1. bilayer of Bi₂Te₂Se: ML-r²SCAN+rVV10 (remark: this method failed a lab check) work of separation 0.29 J/m²
2. bilayer of FePS₄: ML-r²SCAN+rVV10 (remark: this method failed a lab check) work of separation 0.23 J/m²
3. bilayer of BiBr₃: ML-r²SCAN+rVV10 (remark: this method failed a lab check) work of separation 0.18 J/m²
4. bilayer Nb4Co2NiTe12: ML-r²SCAN+rVV10 (remark: this method failed a lab check) work of separation 0.36 J/m²
5. bilayer of FeI₂: ML-r²SCAN+rVV10 (remark: this method failed a lab check) work of separation 0.22 J/m²
6. bilayer of LuTeI: ML-r²SCAN+rVV10 (remark: this method failed a lab check) work of separation 0.22 J/m²
7. bilayer GaSiTe3: ML-r²SCAN+rVV10 (remark: this method failed a lab check) work of separation 0.27 J/m²
8. bilayer of AgSe₂Cl: ML-r²SCAN+rVV10 (remark: this method failed a lab check) work of separation 0.30 J/m²
9. bilayer MnS2: ML-r²SCAN+rVV10 (remark: this method failed a lab check) work of separation 0.30 J/m²
10. bilayer of PtOBr: ML-r²SCAN+rVV10 (remark: this method failed a lab check) work of separation 0.30 J/m²
11. bilayer of NiI₂O₈: ML-r²SCAN+rVV10 (remark: this method failed a lab check) work of separation 0.50 J/m²
12. bilayer of Mn₂NiSe₄: ML-r²SCAN+rVV10 (remark: this method failed a lab check) work of separation 0.47 J/m²
13. bilayer of AuSe₃: ML-r²SCAN+rVV10 (remark: this method failed a lab check) work of separation 0.37 J/m²
14. bilayer of (IO)₂SO₄: ML-r²SCAN+rVV10 (remark: this method failed a lab check) work of separation 0.27 J/m²
15. bilayer of TaSe₂I₂: ML-r²SCAN+rVV10 (remark: this method failed a lab check) work of separation 0.23 J/m²
16. bilayer of AgInP₂Se₆: ML-r²SCAN+rVV10 (remark: this method failed a lab check) work of separation 0.27 J/m²
17. bilayer of YTe₂Se: ML-r²SCAN+rVV10 (remark: this method failed a lab check) work of separation 0.39 J/m²
18. bilayer CoSe: ML-r²SCAN+rVV10 (remark: this method failed a lab check) work of separation 0.38 J/m²
19. bilayer of TaS₃: ML-r²SCAN+rVV10 (remark: this method failed a lab check) work of separation 0.34 J/m²
20. bilayer of AuAgCl₄: ML-r²SCAN+rVV10 (remark: this method failed a lab check) work of separation 0.23 J/m²
21. bilayer of NbTe₂: ML-r²SCAN+rVV10 (remark: this method failed a lab check) work of separation 0.45 J/m²
22. bilayer of AlO(OH): ML-r²SCAN+rVV10 (remark: this method failed a lab check) work of separation 0.93 J/m²
23. bilayer of Ta₂AgF₁₂: ML-r²SCAN+rVV10 (remark: this method failed a lab check) work of separation 0.26 J/m²
24. bilayer NbPtTe5: ML-r²SCAN+rVV10 (remark: this method failed a lab check) work of separation 0.35 J/m²